Source of all values: a machine-learned model estimating the named method's output, not calculations or measurements. Some random noise has been added.

With the ML-HSE06 functional, the binding energy (isolated defects minus complex) for neutral pair from neutral constituents for the Fe_Ge–Co_Ge complex in zinc-blende SiGe (an ordered alloy) works out to about 0.3 eV.
Within the ML-HSE06 approximation, the binding energy (positive if they attract) (between neutral defects) for substitutional Be next to substitutional Al in diamond cubic Si takes the value 0.84 eV.
Applied to the Li interstitial added to a single CV defect in Si (remark: all defects neutral), ML-HSE06 gives the binding energy of the added interstitial as 2.6 eV.
With exchange and correlation described by ML-HSE06, the pairing energy for neutral pair from neutral constituents (isolated defects minus complex) for a Li–Al defect pair (Li_Ge–Al_Si) in zinc blende Si0.5Ge0.5 (alloy in an ordered configuration) is 1.50 eV.
The short answer is that the ML-HSE06 pair binding energy (positive if bound) for neutral defects for a defect pair of Zr replacing Si and F replacing Ge in zinc blende SiGe (No. 216, an ordered alloy) is 2.4 eV.
For the trapping energy (energy released when the neutral cluster binds one more neutral interstitial) for the Zr interstitial trapped by a single C4V defect in Ge (germanium), the ML-HSE06 value is 6.1 eV.
When Ga on Si's site next to In on Si's site in diamond cubic Si (Fd-3m) is treated with ML-HSE06, the binding energy (positive if they attract) (between neutral defects) is 0.18 eV.
If you need the pairing energy (isolated defects minus complex) for neutral defects for the Co(Si)–Ruᵢ complex in zinc-blende Si₀.₅Ge₀.₅ (F4̄3m, ordered arrangement of the alloy atoms), ML-HSE06 gives 1.7 eV.
For one vanadium atom in an interstitial position trapped by a cluster of four Bi substituted next to a vacancy in α-germanium, the attachment energy (one extra neutral interstitial joining a neutral cluster, positive if bound) at the ML-HSE06 level of theory is 0.9 eV.
Within the ML-HSE06 approximation, the trap binding energy (last interstitial only, all species neutral, positive if trapped) for the complex formed when a single W interstitial joins the dopant-decorated vacancy MgV in Ge takes the value 2.71 eV.
In the case of a manganese interstitial adjacent to a zirconium dopant on a germanium site (Mn_i–Zr_Ge) in zinc-blende SiGe (F-43m, ordered alloy), the pair binding energy (neutral pair from neutral constituents, positive means attraction) from ML-HSE06 is 1.2 eV.
The binding energy of the complex for neutral defects (isolated defects minus complex) obtained with ML-HSE06 for H on Ge's site next to interstitial Mn in diamond-cubic Ge (Fd-3m) is 3.0 eV.
For the overall binding energy of a vacant site bordered by one S and one Ga in substitutional positions in diamond cubic Si (Fd-3m) (remark: all defects neutral), ML-HSE06 yields about 4.31 eV.
We consider Br on Si's site next to Cd on Ge's site in zinc-blende SiGe (F-43m, an ordered alloy), for which the ML-HSE06 complex binding energy (positive if bound) for neutral pair from neutral constituents is 2.6 eV.
